These calculated values have been blurred a little, so none is exact

formula & case & functional & remark & result \\
\hline
α-quartz SiO2 & C_O-Mg_Si complex & approximate HSE06 & C_O–Mg_Si(-3) may not be converged & location of ε(-2/-3) above the valence band edge 7.08 eV \\
monoclinic Ga2O3 & nearest-neighbour pair of one Li atom in place of a host Ga atom and one Li atom in place of a host Ga atom & approximate HSE06 & - & energy lowering upon pairing, Li_Ga(-1) + Li_Ga(0) → Li_Ga–Li_Ga(-1) 1.34 eV \\
corundum (Al2O3) & C at an O site paired with Mg substituting for Al & approximate HSE06 & - & energy of the 0/-1 transition above the valence band top 3.41 eV \\
wurtzite BeO & B_Be substitutional defect paired with one F atom in place of a host O atom at nearest-neighbour distance & approximate HSE06 & B_Be–F_O can rearrange into a lower defect & binding energy (positive if they attract) (B_Be(-1) + F_O(+1) → B_Be–F_O(0)) 1.69 eV \\